Machine-learning estimates, not calculations

Crystal	Theory	Remark	Interfacial work of separation [J/m²]
Na(110) on Si2N2O(110) (sinoite structure)	ML-r2SCAN+rVV10	this method failed its lab check	1.54
tetragonal MnIr(110)/monoclinic LaNbO₄(221̄) interface	ML-r2SCAN+rVV10	this method failed a lab check: work of separation	1.56
P63/mmc Ta4AlC3(0001) on P21/m V2O5(001)	ML-r2SCAN+rVV10	this method failed a lab check: work of separation	3.21
cubic Si(110)/antifluorite Mg₂Si(110) interface	ML-r2SCAN+rVV10	-	1.98
CrB-type TaB(010)/monoclinic CuAl(101̄) interface	ML-r2SCAN+rVV10	-	4.13
cubic InAs(110)/rhombohedral RbSmSe₂(101̄4) interface	ML-r2SCAN+rVV10	-	0.42
Pm-3m HfRu(111) on Pm-3m Ba3SnO(100)	ML-r2SCAN+rVV10	-	2.48
cubic YbHg(110)/α-Po(100) interface	ML-r2SCAN+rVV10	-	1.53
hexagonal Ti₅Si₃(101̄1)/orthorhombic Pt₂Ge₃(100) interface	ML-r2SCAN+rVV10	-	3.85
monoclinic Ta₂Se₃(101̄)/B20 PdGa(110) interface	ML-r2SCAN+rVV10	-	1.02
Ca(001) on Pd2Si(10−11) (Fe2P structure)	ML-r2SCAN+rVV10	this method has passed no lab check, and failed one on pairs that react	2.61
L12 CuAu₃(100)/cubic InSb(100) interface	ML-r2SCAN+rVV10	this method failed a lab check: work of separation	2.03
orthorhombic SrSn(111)/body-centered tetragonal In(101) interface	ML-r2SCAN+rVV10	-	1.07
P6/mmm MgB2(10-11) on P-43m Cu3TaS4(110)	ML-r2SCAN+rVV10	this method failed a lab check: work of separation	1.18
NiAl(110)/cuprite-type Cu₂O(111)	ML-r2SCAN+rVV10	this method failed a lab check: a work of adhesion's change between two substrates	2.19
hexagonal ScB₂(0001)/bcc Nb(110) interface	ML-r2SCAN+rVV10	-	7.36